Rough figures, taken from calculations and perturbed at random

We ran approximate HSE06 on interstitial C next to interstitial F in silicon-I and found that its binding energy of the complex (positive means attraction) for (C<sub>i</sub>–F<sub>i</sub>)<sup>0</sup> formed from C<sub>i</sub><sup>-</sup> + F<sub>i</sub><sup>+</sup> is 1.75 eV. We ran approximate r2SCAN on interstitial P diffusion in polar orthorhombic hafnium oxide [Pca2<sub>1</sub>] (q=-1) and found that its migration barrier E<sub>m</sub> in the [1 0 0] direction is 0.29 eV.